Machine-learning estimates, not calculations

According to ML-estimated HSE06, Ba$_{\mathrm{Hf}}$-La$_{\mathrm{Hf}}$ in m-HfO$_2$ (remark: shallow levels aren't counted) has a (1+/0) defect level below the bottom of the conduction band of 5.21 eV.
At the surrogate r2SCAN level, V$_{\mathrm{N}}$-mediated Ru$_{\mathrm{N}}$ diffusion in WC-type TaN shows a migration barrier of 5 eV.
At the ML-predicted HSE06 level, interstitial Se diffusion in anatase TiO$_2$ (q = +4) shows a migration barrier of 1.83 eV.
At the surrogate HSE06 level, Y$_{\mathrm{Zr}}$-O$_{\mathrm{i}}$ in monoclinic ZrO$_2$ (P2$_1$/c) shows an E$_b$ for (Y$_{\mathrm{Zr}}$–O$_{\mathrm{i}}$)$^{2+}$ from Y$_{\mathrm{Zr}}^{0}$ + O$_{\mathrm{i}}^{2+}$ (energy released on pairing) of 0.77 eV.